{"compound": "La2AlO3N", "space_group": "I4mm", "method": "ML-HSE06", "predicted energy gap [eV]": 2.03}